{"compound": "Hg1 Te1 Tm2", "space_group": "R-3m, rhombohedral", "system": "(10-14) surface", "method": "ML-r2SCAN+rVV10", "WF [eV]": 3.56}
{"compound": "Hf1 Sb1 Se4", "space_group": "C2/m, monoclinic", "method": "ML-r²SCAN", "ρ(300 K) [micro-ohm cm]": 86}
{"compound": "Fm-3m LaSe(100) on I4/mmm Ba2SnO4(001)", "method": "ML-r2SCAN+rVV10 with HSE06 band edges", "remark": "this method failed a lab check", "barrier height ΦBn [eV]": 0.17}
{"compound": "Al0.75Ga0.25As0.4375Sb0.5625/In0.3125Ga0.6875As0.8125P0.1875 heterostructure on a (001) GaAs substrate", "method": "ML-HSE06 with spin–orbit coupling", "remark": "this method failed a lab check", "VBO (Al0.75Ga0.25As0.4375Sb0.5625 relative to In0.3125Ga0.6875As0.8125P0.1875) [eV]": 0.38}